formula; space group; system; functional; remark; result
CuHfO₃; C2/m, #12; ruthenium-for-hafnium substitution, under the most favorable growth conditions for the defect; ML-r2SCAN with HSE06 band edges; further charges may be stable; formation energy with Fermi level in mid gap 1.43 eV
Mg2C; Fm-3m; interstitial Si; an ML model of the study of a defect (r2SCAN, against HSE06's band edges); further charges may be stable; defect's formation energy in mid-gap, under the growth that favours it 4.15 eV
Na3SbO3; I-43m; interstitial H, in the growth that favours it most; ML-r2SCAN with HSE06 band edges; further charges may be stable; formation energy with Fermi level in mid gap 1.48 eV
Ra3MgZnSb2O10; Pna21; Cu on Mg's site, in the growth that favours it most; ML-r2SCAN with HSE06 band edges; further charges may be stable; formation energy with Fermi level in mid gap 0.20 eV
Tl₄PaS₄; C2/m, #12; sulfur-site vacancy, under the most favorable growth conditions for the defect; ML-r2SCAN with HSE06 band edges; further charges may be stable; formation energy with Fermi level in mid gap 1.59 eV
PbTiO3; P4mm; interstitial H, in the growth that favours it most; ML-r2SCAN with HSE06 band edges; further charges may be stable; formation energy with Fermi level in mid gap 0.86 eV
LuAlO₃ (LuAP); P6₃/mmc, #194; zirconium-for-lutetium substitution, under the most favorable growth conditions for the defect; ML-r2SCAN with HSE06 band edges; further charges may be stable; formation energy with Fermi level in mid gap -0.78 eV
LiDyTe₂; R3̄m, #166; boron in an interstitial position; an ML model of the study of a defect (r2SCAN+rVV10, against HSE06's band edges); further charges may be stable; defect's formation energy in mid-gap, under the growth that favours it 3.40 eV
Y2Si2O7; C2/m; Ca on Y's site, in the growth that favours it most; ML-r2SCAN with HSE06 band edges; further charges may be stable; formation energy with Fermi level in mid gap -0.11 eV
Cu₅AlS₄; R3m, #160; interstitial copper, under the most favorable growth conditions for the defect; ML-r2SCAN+rVV10 with HSE06 band edges; further charges may be stable; formation energy with Fermi level in mid gap 1.16 eV
Ba₂CaAl₂P₄; C2/m, #12; aluminum-site vacancy, under the most favorable growth conditions for the defect; ML-r2SCAN+rVV10 with HSE06 band edges; further charges may be stable; formation energy with Fermi level in mid gap 1.53 eV
BaZn3O4; P6522; F on O's site, in the growth that favours it most; ML-r2SCAN with HSE06 band edges; further charges may be stable; formation energy with Fermi level in mid gap -0.07 eV